Neural-network predictions for known or invented materials.

crystal & symmetry & system & method & result \\
\hline
tetragonal CaMg8Ag4 & I4/mmm, #139 & (112) facet & ML-r2SCAN & work function 3.6 eV \\
LaNdO2(O2) & Cm & - & ML-r2SCAN & bulk modulus B 132 GPa \\